Calculated results with some random noise added

monoclinic HfO2, defect pair of Si on the Hf site and Ta on the Hf site | approximate HSE06 | (0/+) donor level above the valence band: 4.7 eV